Machine-learning estimates for possibly hypothetical materials (not calculations).

Compound  Space group  Case  Theory  Remark  Result
Cd0.75Mg0.25S/Al0.9375Ga0.0625As0.75Sb0.25 heterostructure (substrate: GaAs(001))  -  -  ML-HSE06 + spin-orbit coupling  this method failed a lab check  hole barrier from the first layer into the second -1.7 eV
Nd3Cu3Se4  I-43d  neutral copper vacancy, copper-rich environment  ML-r²SCAN+rVV10  -  defect formation energy -0.4 eV